Q: What does ML-r²SCAN give for the (102) surface of Cu5TeS3 [P21]?
A: The *OOH adsorption energy ΔE from r2SCAN is 4.12 eV.

Task: estimate the ML-r²SCAN result for the (10-10) surface plane of RhPtIn [P6_3/mmc].
Answer: r²SCAN adsorption energy of H -0.60 eV